Rough figures, taken from calculations and perturbed at random.

Evaluating the electron barrier from the lower sheet into the upper for 1L-MgPSe3/1L-WSe2 with approximate r2SCAN+rVV10 with HSE06 band edges gives about -0.66 eV.
Approximate r2SCAN+rVV10 with HSE06 band edges puts the electron barrier from the lower sheet into the upper for 1L-BiClTe/1L-HfNCl at about -0.22 eV.
With exchange and correlation described by approximate r2SCAN+rVV10 with HSE06 band edges, the electron barrier from the lower sheet into the upper for 1L-In2Se3-oct/1L-phosphorene (remark: unreliable, as it has next to no gap) is -1.66 eV.
In the case of 1L-MgAl2Se4/1L-Bi2Se3 (remark: unreliable, as it has next to no gap), the electron barrier from the lower sheet into the upper from approximate r2SCAN+rVV10 with HSE06 band edges is 2.0 eV.
Density functional theory with approximate r2SCAN+rVV10 with HSE06 band edges puts the electron barrier from the lower sheet into the upper for 1L-PtTeSe/1L-WSi2N4 at -1.3 eV.
Within approximate r2SCAN+rVV10 with HSE06 band edges, the electron barrier from the lower sheet into the upper for 1L-PdS2/1L-MoSeTe comes to about -0.42 eV.
The predicted electron barrier from the lower sheet into the upper for 1L-InOCl/1L-SiH, using approximate r2SCAN+rVV10 with HSE06 band edges, is -1.67 eV.
The electron barrier from the lower sheet into the upper obtained with approximate r2SCAN+rVV10 with HSE06 band edges for 1L-PtTe2/1L-MoSeTe is about -0.2 eV.
If approximate r2SCAN+rVV10 with HSE06 band edges is used for 1L-BiOCl/1L-HfNBr, the resulting electron barrier from the lower sheet into the upper is about -1.3 eV.
With the approximate r2SCAN+rVV10 with HSE06 band edges functional, the electron barrier from the lower sheet into the upper for GaSe on MgPSe3 works out to about 0.6 eV.
For the electron barrier from the lower sheet into the upper for HfNBr on MoS2, the approximate r2SCAN+rVV10 with HSE06 band edges value is about 0.3 eV.
The short answer is that the approximate r2SCAN+rVV10 with HSE06 band edges electron barrier from the lower sheet into the upper for 1L-HfS3/1L-InSe is -0.27 eV.
The table lists the approximate r2SCAN+rVV10 with HSE06 band edges electron barrier from the lower sheet into the upper for 1L-SiH/1L-ZrS3 as about 1.64 eV.
The table lists the approximate r2SCAN+rVV10 with HSE06 band edges electron barrier from the lower sheet into the upper for WSeS on MoSe2 as about -0.2 eV.
The electron barrier from the lower sheet into the upper obtained with approximate r2SCAN+rVV10 with HSE06 band edges for 1L-Cu2WS4/1L-MoSi2N4 is about -0.2 eV.
